Machine-learning estimates, not calculations

| crystal | space group | system | method | remark | result |
|---|---|---|---|---|---|
| zinc-blende CdTe | - | nearest-neighbor pair of the Cd vacancy and substitutional Nb on the Cd sublattice | estimated HSE06 | shallow levels aren't counted | transition level above valence band (+1/-1) 0.34 eV |
| HfZrO4 | Pc | complex of one Be atom in place of a host Zr atom and Sr at a site normally held by Zr at nearest-neighbour separation, an ordered alloy | ML-HSE06 | shallow levels aren't counted | transition level above valence band (-2/-4) 2.12 eV |
| h-BN | P63/mmc | nearest-neighbor pair of Mn at a B site and an Al atom occupying a B site | ML-HSE06 | - | binding energy (positive if they attract) (Al_B(-1) + Mn_B(-1) → Al_B–Mn_B(-2)) 0.13 eV |
| cubic CeO2 | - | 1NN complex of a single Na atom replacing Ce with a single Ta atom replacing Ce | ML-estimated HSE06 | - | binding energy of the pair in charge state +2 0.5 eV |
| orthorhombic Si2N2O | - | substitutional Mg on the Si sublattice beside As replacing an O atom | ML-HSE06 | - | binding energy (positive if they attract) (As_O(0) + Mg_Si(-2) → As_O–Mg_Si(-2)) 0.17 eV |
| zinc-blende ZnTe | - | Ge on Zn's site next to a vacancy of Te | ML-HSE06 | - | binding energy (attraction positive) for Ge_Zn(0) + v_Te(0) → Ge_Zn–v_Te(0) 0.76 eV |
| quartz-type GeO2 | - | 1NN complex of Ge at a site normally held by O with La at a site normally held by Ge | surrogate HSE06 | - | binding energy associated with Ge_O(+1) + La_Ge(-1) → Ge_O–La_Ge(0) 2.53 eV |
| rutile TiO2 | P42/mnm | As_O-In_Ti complex | estimated HSE06 | shallow levels aren't counted | thermodynamic +4/+2 level above the valence band 1.86 eV |
| HfO2 | P21/c | Fe_i carrying total charge +4, monoclinic | estimated r2SCAN | - | diffusion barrier 3.04 eV |
| rhombohedral YOF | - | Hf in interstitial configuration in charge state +4 | surrogate HSE06 | - | migration barrier 2.38 eV |
| Ge | - | interstitial Cu atoms in the 0 charge state, diamond-cubic | ML-HSE06 | - | migration barrier 0.14 eV |
| α-Al2O3 | - | first-neighbour pair formed by S occupying one O site and the Fe_i defect | estimated HSE06 | shallow levels aren't counted | location of ε(+2/+1) above the valence band edge 3.39 eV |
| beta-Ga2O3 | C2/m | Al_Ga-Fe_Ga pair | ML-estimated HSE06 | - | energy released by the reaction Al_Ga(0) + Fe_Ga(0) → Al_Ga–Fe_Ga(0) 0 eV |
| hafnon (HfSiO4) | - | interstitial N atom paired with F at an interstitial site at nearest-neighbour distance | ML-estimated HSE06 | - | reaction energy gain for F_i(-1) + N_i(+1) → F_i–N_i(0) 1.52 eV |
| Y3Al5O12 | Ia-3d | +4 state of Zr on interstitial sites, garnet | ML-estimated r2SCAN | - | kinetic barrier to long-range diffusion 1.73 eV |
| rutile SnO2 | - | C substituting for O and Ga on the Sn sublattice side by side | estimated HSE06 | - | binding energy (attraction positive) for C_O(+2) + Ga_Sn(-1) → C_O–Ga_Sn(+1) 1.75 eV |